# Surrogate-model predictions (not calculations)

ML-r2SCAN meta-GGA run on Mn2RhAl (P4mm) finished: shear modulus G = 79 GPa
ML-r2SCAN meta-GGA run on Sr4In8Cu3SnPd4 (Amm2, No. 38) finished: shear modulus G = 28.3 GPa
ML-DFT (PBEsol) run on Ni3RhZr4 (R3, No. 146) finished: shear modulus G = 35.8 GPa
ML-r2SCAN meta-GGA run on MgBi2 (Imm2, No. 44) finished: shear modulus G = 9.6 GPa